formula, symmetry, functional, CBM effective mass [m₀]
SF2, P42/mnm, ML-r2SCAN+rVV10, 1.0
Rb2CAsPO7, P21/m, ML-r2SCAN meta-GGA, 2.5
AlLiNa2Sb2, "Ibam, No. 72", ML-r2SCAN+rVV10, 0.5
AcCe2Cs3Se6, "I2_13, No. 199", ML-r2SCAN+rVV10, 19
CsZnCl3, R-3m, ML-r2SCAN+rVV10, 0.4
CuCa3O4, "P2_1/m, No. 11", ML-r2SCAN+U, 4
Ru2MgTe5, "P2_1, No. 4", ML-r2SCAN meta-GGA, 0.9
Zn2Cd2CuO5, C2/m, ML-r2SCAN meta-GGA, 0.3
Gd2K2Te3S, "P-1, No. 2", ML-r2SCAN+rVV10, 0.8
SnAgZn2SrF12, "Cm, No. 8", ML-r2SCAN+U, 10
MgAg2GeS4, "I-4, No. 82", "ML-HSE06 with spin-orbit coupling where it matters, over all directions", 0.25
SnGa3Ti2K3S14, "R-3m, No. 166", ML-r2SCAN+rVV10, 1.8